Approximate values: calculated results with some random noise added.

Applied to Ca-vacancy-assisted migration of Ca-site Sn in CaF2 (calcium fluoride) (Fm-3m, fluorite-type, q = 0), approximate HSE06 gives the maximum saddle-point energy of jumps in which the solute moves as about 1.70 eV.
Turning to H interstitial migration in BN (boron nitride) (P6_3/mmc, hexagonal, q = -1), the approximate r²SCAN migration barrier in the (0 0 1) plane amounts to 0.1 eV.
The short answer is that the approximate HSE06 migration barrier in the (0 0 1) plane for As interstitial migration in ZnO (zinc oxide) (q = +3) (remark: In r2SCAN a form with the displaced host atom further from the guest, or the host further rearranged, lies up to 0.4 eV below the lowest compact form) is 0.71 eV.
For Al on Mg's site next to Ga on Mg's site in MgO (Fm-3m), the metastable (+/0) CTL above the VBM at the approximate r²SCAN level of theory is 4.5 eV.
The entry for the Ti–H complex (Ti_Hf–H_i) in HfZrO4 (HZO) (Pc, an ordered alloy) records the approximate HSE06 metastable (−/2−) CTL below the CBM as about 1.3 eV.
Checked the approximate r²SCAN lowest calculated energy vs. the NN pair (charge 0, separation 4.19 Å) for the N–Ta complex (N_O–Ta_Hf) in HfZrO4 (HZO) (Pc, an ordered alloy) and got about 0.56 eV.
Estimated pairing energy (energy cost of separating the pair) for B_Si^{-} + V_O^{2+} ⇌ (B_Si–V_O)^{+} for the B–vacancy complex (B_Si–V_O) in hafnon (hafnium silicate) (approximate HSE06): 2.98 eV.
With the approximate r2SCAN with HSE06 band edges functional, the p-type barrier height for HfSi on Si(001), with segregated Y (remark: this method failed its lab check) works out to 0.64 eV.
At the approximate HSE06 level, the ΔEm for 3D migration for Zr interstitial migration in Y3Al5O12 (YAG) (Ia-3d, garnet, q = +4) (remark: In r2SCAN a form with the displaced host atom further from the guest, or the host further rearranged, lies up to 0.2 eV below the lowest compact form) is about 2.19 eV.
